Estimates from a network trained on simulations for possibly hypothetical materials (not calculations)

We ran ML-r²SCAN+rVV10 with HSE06 band edges on Ta5B6(010)/LaCuOSe(101) (remark: this method failed a lab check) and found that its Ec − EF at the interface is 1.42 eV.
We ran ML-r2SCAN on amorphous B63Ca26Si11 oxynitride with 32% N (remark: a learned potential made the glass) and found that its dielectric constant κ (static) is 7.43.
When Lu6IrPdRh4 intermetallic [P4322, No. 95] is calculated with ML-r2SCAN, the bulk modulus B0 is 134 GPa.
When La2AuO2 (lanthanum gold oxide) [I4/mmm, No. 139] is calculated with ML-r2SCAN, the estimated electronic band gap is 0.00 eV.
When the amorphous Al2O3–Ag3Tc interface, with 7 O/nm² at the interface is calculated with ML-r2SCAN (remark: a learned potential made the glass; this method failed a lab check), the Φm,eff is 5.77 eV.
We ran ML-r²SCAN+rVV10 with HSE06 band edges on LiCl(110) (rock salt structure) with a CuPd(110) overlayer and found that its Ec − EF at the interface is 4.09 eV.
We ran ML-r²SCAN with hybrid band edges on amorphous Si0.6La0.4O1.8 on top of Si (remark: a learned potential made the glass; this method failed a lab check) and found that its conduction-band offset ΔEc (barrier for electrons) is 2.47 eV.
When paired Ni-on-Sr and Sr-on-Ni antisites in ClNiO3Sr2 [P4/nmm, No. 129] (charge: 0) is calculated with ML-r²SCAN+U, the energy cost of swapping two nearby atoms is 3.95 eV.
We ran ML-PBEsol on AsPRuSi [Pnma, No. 62] and found that its bulk modulus B0 is 159 GPa.
When H dissolved in Ag at 850 K is calculated with ML-r2SCAN, the intergranular segregation free energy is 0.01 eV.
We ran ML-r²SCAN and r²SCAN+rVV10 on Zn5Al2S8 (zinc aluminum sulfide) [I-4m2, No. 119] and found that its high-frequency dielectric constant is 5.09.
We ran ML-r²SCAN with hybrid band edges on amorphous Si0.7Ti0.3O1.22N0.52 on top of Si (remark: a learned potential made the glass; this method failed a lab check) and found that its conduction-band offset ΔEc (barrier for electrons) is 0.99 eV.